# Properties predicted by machine learning for real and hypothetical materials (not first-principles results)

NiCdF4 in Cmmm, no. 65
functional: ML-hybrid DFT (HSE06)
ion-clamped dielectric constant: 2.4

In3Sb2Te in Immm, no. 71, (101) face
functional: ML-r2SCAN+rVV10
E_vac − E_F: 4.5 eV

Fm-3m ZrO2(111) on Fm-3m PbS(111), fit 2
functional: ML-r2SCAN+rVV10 with HSE06 band edges
valence-band edge of ZrO2 above that of PbS: -4.0 eV

a-Ge22B45Se33
functional: ML-r2SCAN+rVV10
remark: a learned potential made the glass
formation energy: 0.0 eV/atom

Sc in P63/mmc, no. 194, indium dissolved at low concentration
functional: ML-DFT (r2SCAN)
solution enthalpy referenced to the pure solute element: -1.3 eV

AlN (000-1) covered by Pd
functional: ML-r2SCAN with HSE06 band edges
remark: this method failed a lab check
n-type Schottky barrier height: 3.7 eV

bilayer WSe2
functional: ML-r2SCAN+rVV10
remark: this method failed a lab check
work of separation: 0.35 J m-2

Sn2HgGeP4 in Pmn21, no. 31, (110) face
functional: ML-DFT (r2SCAN)
valence band maximum below the vacuum level: 5.1 eV

NbRu (101)/BeSiN2 (100) interface
functional: ML-r2SCAN+rVV10 with HSE06 band edges
remark: this method failed a lab check
n-type Schottky barrier height: 3.4 eV

Pnma IrGe(001) on Fm-3m Ag(100), fit 4
functional: ML-r2SCAN+rVV10
remark: this method failed a lab check
work of separation: 2.1 J m-2

Pd8Ga9Tl4Hf3Ca2 in P4/mmm, no. 123
functional: ML-DFT (r2SCAN)
elastic shear modulus: 26 GPa

W2GdTlO8 in C2/c, no. 15
functional: ML-DFT (r2SCAN)
average LTC at 300 K excluding isotope scattering, from r2SCAN Boltzmann transport calculations: 2.0 W/m·K

Sn2NpNiO8 in Cmmm, no. 65, vanadium-for-tin substitution, in the growth that favours it most
functional: ML-r2SCAN with HSE06 band edges
remark: further charges may be stable
formation energy (E_F = E_g/2): 0.5 eV

ordered Mn2PI0.5Cl0.5 in P2/m, no. 10
functional: ML-hybrid DFT (HSE06)
predicted energy gap: 1.4 eV

CrO2 (100) with an AuSn4 (110) overlayer
functional: ML-r2SCAN+rVV10
remark: this method failed a lab check
work of separation: 1.5 J m-2

GaMg2AgTe4 in I-42m, no. 121, titanium-for-gallium substitution (Ti_Ga)
functional: ML-hybrid DFT (HSE06)
remark: further charges may be stable
(+/0) charge transition level above the VBM: 0.5 eV